formula & symmetry & system & functional & remark & result \\
\hline
copper(111)/brookite-structured titanium dioxide (001) interface & - & - & ML-r2SCAN+rVV10 & this method failed a lab check & work of separation (WoS) 0.97 J/m^2 \\
ordered Al$_{0.5}$Ga$_{0.5}$Fe$_3$Co$_3$B$_2$ & P$\bar{4}$2m & - & ML-r²SCAN & - & ħω_p 3.22 eV \\
Nb$_7$LaO$_{19}$ & P321 & (10$\bar{1}$0) face, from the bulk band edges & ML-HSE & - & ionization energy 7.81 eV \\
Al$_{0.0625}$Ga$_{0.9375}$P/Al$_{0.5625}$Ga$_{0.4375}$As interface, strained to GaP$_{0.875}$Sb$_{0.125}$ (110) & - & - & ML-HSE06 with spin–orbit coupling & this method failed a lab check & valence-band edge of Al$_{0.0625}$Ga$_{0.9375}$P above that of Al$_{0.5625}$Ga$_{0.4375}$As -0.33 eV \\
gadolinium gallium garnet (110) (Ia$\bar{3}$d)/ceria(111) (Fm$\bar{3}$m) heterojunction & - & - & ML-r2SCAN+rVV10 with HSE06 band edges & 4f levels left out & valence-band edge of Gd$_3$Ga$_5$O$_{12}$ above that of CeO$_2$ -0.13 eV \\
AlGa$_{10}$PdZr$_4$ & P4mm & - & ML-GGA-PBEsol & - & shear modulus G 72 GPa \\
indium(101) (I4/mmm) on a titanium digermanide (010) (Fddd) substrate & - & - & ML-r2SCAN+rVV10 & this method failed a lab check & work of interfacial separation 1.47 J/m^2 \\
Mn9V8Mo3H4 & P4/mmm & - & ML-r²SCAN & - & estimated band gap E$_g$ 0.00 eV \\
PdRh$_3$La$_2$As$_4$ & I$\bar{4}$ & - & ML-r²SCAN & - & bulk modulus B 130 GPa \\
HfHgF$_6$ & R$\bar{3}$ & (21$\bar{3}$4) face & ML-r2SCAN+rVV10 & - & surface energy σ 0.47 J/m^2 \\
Zr$_3$SiN$_2$ & P6$_3$/mmc & - & ML-HSE & - & estimated band gap E$_g$ 0.00 eV \\
KAuThSe3 & Cmcm & at 300 K & ML-r2SCAN+rVV10 & - & isotopically pure lattice thermal conductivity 1.11 W/mK \\
MnMgSb & F$\bar{4}$3m & - & ML-GGA-PBEsol & - & heat of formation 0.05 eV/atom \\
MgZr3Ta4V7O27 & P1 & - & ML-r2SCAN+U and PBEsol+U & - & electronic contribution to the dielectric constant 7.01 \\
GeTiO$_4$ & P2/c & (010) face & ML-r²SCAN & - & ionization energy 8.02 eV \\
Pt & Fm-3m & dilute Te solute & ML-r²SCAN & - & enthalpy of solution from the pure element 0.65 eV \\